Predictions of a model fitted to DFT for possibly hypothetical materials

With ML-DFT (r2SCAN), we obtain for MgTaGa12B4 in P6/mmm a mean imaginary part of the interband dielectric function from 800 to 2500 nm of 74.
With ML-DFT (r2SCAN), we obtain for orthorhombic Ca2Ta5Si4W4Au2 in Pnma, no. 62 a mean imaginary part of the interband dielectric function from 800 to 2500 nm of 31.
Calculations on orthorhombic Co6Zr5Mg in Immm, no. 71 with ML-DFT (r2SCAN) yield a mean imaginary part of the interband dielectric function from 800 to 2500 nm of 22.
With ML-DFT (r2SCAN), we obtain for SnSb2Zn2 in I4/mmm a mean imaginary part of the interband dielectric function from 800 to 2500 nm of 31.
With ML-DFT (r2SCAN), we obtain for rhombohedral Au15Ag2La2 in R-3m, no. 166 a mean imaginary part of the interband dielectric function from 800 to 2500 nm of 48.
With ML-DFT (r2SCAN), we obtain for monoclinic AlRuFe3 in C2/m, no. 12 a mean imaginary part of the interband dielectric function from 800 to 2500 nm of 42.
With ML-DFT (r2SCAN), we obtain for monoclinic Sn2Au3Ca in C2/m, no. 12 a mean imaginary part of the interband dielectric function from 800 to 2500 nm of 45.
With ML-DFT (r2SCAN), we obtain for tetragonal SnCd2Ag2 in P4/mbm, no. 127 a mean imaginary part of the interband dielectric function from 800 to 2500 nm of 64.
Calculations on trigonal Ga11Cd4Th2La3 in P3, no. 143 with ML-DFT (r2SCAN) yield a mean imaginary part of the interband dielectric function from 800 to 2500 nm of 48.
Calculations on orthorhombic Ni6WV in Pmm2, no. 25 with ML-DFT (r2SCAN) yield a mean imaginary part of the interband dielectric function from 800 to 2500 nm of 43.
Calculations on rhombohedral TiGaCuSr in R3m, no. 160 with ML-DFT (r2SCAN) yield a mean imaginary part of the interband dielectric function from 800 to 2500 nm of 26.
Calculations on tetragonal Rh9Ta2Ti in P4/mmm, no. 123 with ML-DFT (r2SCAN) yield a mean imaginary part of the interband dielectric function from 800 to 2500 nm of 32.
With ML-DFT (r2SCAN), we obtain for tetragonal Ir4Ni6Fe6Mn9 in P42/nmc, no. 137 a mean imaginary part of the interband dielectric function from 800 to 2500 nm of 47.
Calculations on triclinic MoEuON2 in P1, no. 1 with ML-DFT (r2SCAN) yield a mean imaginary part of the interband dielectric function from 800 to 2500 nm of 13.
With ML-DFT (r2SCAN), we obtain for tetragonal Zn2Pt21B20 in I4/mmm, no. 139 a mean imaginary part of the interband dielectric function from 800 to 2500 nm of 29.
With ML-DFT (r2SCAN), we obtain for rhombohedral BaGd2In3SiNi9 in R-3m, no. 166 a mean imaginary part of the interband dielectric function from 800 to 2500 nm of 39.
With ML-DFT (r2SCAN), we obtain for orthorhombic Au4Ag4Y3 in Immm, no. 71 a mean imaginary part of the interband dielectric function from 800 to 2500 nm of 42.
Calculations on tetragonal Y3GaIr4Sr2 in P-4m2, no. 115 with ML-DFT (r2SCAN) yield a mean imaginary part of the interband dielectric function from 800 to 2500 nm of 34.
With ML-DFT (r2SCAN), we obtain for trigonal IrFe7Cr4Y in P31m, no. 157 a mean imaginary part of the interband dielectric function from 800 to 2500 nm of 49.
Calculations on tetragonal Pt3TiCa2Ge4 in P-4m2, no. 115 with ML-DFT (r2SCAN) yield a mean imaginary part of the interband dielectric function from 800 to 2500 nm of 31.
With ML-DFT (r2SCAN), we obtain for orthorhombic AgCaGe2 in Pnma, no. 62 a mean imaginary part of the interband dielectric function from 800 to 2500 nm of 17.
Calculations on tetragonal NiMgSi2 in I-4m2, no. 119 with ML-DFT (r2SCAN) yield a mean imaginary part of the interband dielectric function from 800 to 2500 nm of 27.
Calculations on Sc4ON in P2/m with ML-DFT (r2SCAN) yield a mean imaginary part of the interband dielectric function from 800 to 2500 nm of 19.
With ML-DFT (r2SCAN), we obtain for tetragonal AgY2Se in I-42d, no. 122 a mean imaginary part of the interband dielectric function from 800 to 2500 nm of 30.
Calculations on rhombohedral Au6SrGe in R-3m, no. 166 with ML-DFT (r2SCAN) yield a mean imaginary part of the interband dielectric function from 800 to 2500 nm of 32.
With ML-DFT (r2SCAN), we obtain for SrCaZnAl in Amm2 a mean imaginary part of the interband dielectric function from 800 to 2500 nm of 29.
Calculations on orthorhombic OsMgSe3 in Pnn2, no. 34 with ML-DFT (r2SCAN) yield a mean imaginary part of the interband dielectric function from 800 to 2500 nm of 10.
Calculations on tetragonal InRh2Ca in P4/mmm, no. 123 with ML-DFT (r2SCAN) yield a mean imaginary part of the interband dielectric function from 800 to 2500 nm of 23.
With ML-DFT (r2SCAN), we obtain for NbSn5 in Pmma a mean imaginary part of the interband dielectric function from 800 to 2500 nm of 51.
With ML-DFT (r2SCAN), we obtain for tetragonal Si5Ni4As4 in I4/m, no. 87 a mean imaginary part of the interband dielectric function from 800 to 2500 nm of 28.
Calculations on tetragonal RuCoTaSc in P4mm, no. 99 with ML-DFT (r2SCAN) yield a mean imaginary part of the interband dielectric function from 800 to 2500 nm of 21.
With ML-DFT (r2SCAN), we obtain for orthorhombic PdRhLaSr in Amm2, no. 38 a mean imaginary part of the interband dielectric function from 800 to 2500 nm of 36.